Machine-learning estimates, not calculations

With ML-HSE06, we obtain for an In_B substitution paired with a sodium atom at an interstitial site in cubic BAs a binding energy for In_B(0) + Na_i(+1) → In_B–Na_i(+1) of 0.24 eV.
Calculations on a Cd atom occupying a Ga site paired with an Y atom occupying a Ga site in hexagonal GaN with ML-HSE06 yield a defect-pair binding energy for Cd_Ga(-1) + Y_Ga(0) → Cd_Ga–Y_Ga(-1) of 0.01 eV.
Calculations on a Bi_Si substitution paired with a Fe atom at an interstitial site in diamond cubic Si in Fd-3m with ML-estimated HSE06 yield a binding energy (positive if they attract) (between neutral defects) of 0.09 eV.
With surrogate HSE06, we obtain for an extra Li atom between lattice sites and one N atom in place of a host O atom side by side in A-type La2O3 a binding energy (positive if they attract) (N_O(+4) + Li_i(+1) → N_O–Li_i(+5)) of -0.26 eV.
Calculations on an extra, interstitial C atom beside Hf replacing a Si atom in Si2N2O in Cmc21 with surrogate HSE06 yield a binding energy with pair and constituents neutral of 0.67 eV.
With ML-HSE06, we obtain for Na substituting for Hf adjacent to W at a site normally held by Hf in Hf0.5Zr0.5O2 in hafnia's polar orthorhombic form, with Hf and Zr in alternate (001) planes a binding energy (Fermi level at mid-gap) of 1.31 eV.
With ML-HSE06, we obtain for a single C atom replacing N next to substitutional Mg on the B site in h-BN in P63/mmc a binding energy of the -1 complex of 0.2 eV.
With estimated HSE06, we obtain for the Sb_Ge-Y_Ge pair in rutile GeO2 a binding energy in the neutral charge state of 3.59 eV.
Calculations on the Be_Zr-K_Zr pair in m-ZrO2 with estimated HSE06 yield a binding energy for Be_Zr(-2) + K_Zr(-1) → Be_Zr–K_Zr(-3) of 1.65 eV.
Calculations on a vacancy on the hafnium site beside a Ni_Hf substitution in ferroelectric orthorhombic HfO2 with surrogate HSE06 yield a reaction energy gain for Ni_Hf(-1) + v_Hf(-1) → Ni_Hf–v_Hf(-2) of 1.07 eV.
With ML-predicted HSE06, we obtain for N on O's site next to interstitial Na in InGaZnO4 in P2/m (an ordered alloy) a binding energy of the +5 complex of -1.45 eV.
Calculations on interstitial Na beside the O vacancy in α-quartz SiO2 with surrogate HSE06 yield a binding energy for all-neutral constituents of 1.35 eV.
With ML-estimated HSE06, we obtain for a N_Te substitution paired with a P atom occupying a Zn site in cubic ZnTe a defect-pair binding energy for N_Te(-1) + P_Zn(-1) → N_Te–P_Zn(-2) of 0.08 eV.
Calculations on N at an O site next to Y at a Zn site in wurtzite ZnO in P63mc with estimated HSE06 yield an equilibrium binding energy at the valence band's top of -1.36 eV.
Calculations on the C_Se substitutional defect directly beside a single Ta atom replacing W in 2H-WSe2 in P63/mmc with ML-HSE06 yield a pair binding energy at total charge -2 of -0.6 eV.
With ML-estimated HSE06, we obtain for a single As atom replacing In directly beside Ga on the P sublattice in ZB InP a reaction energy gain for As_In(+1) + Ga_P(0) → As_In–Ga_P(+1) of 1.45 eV.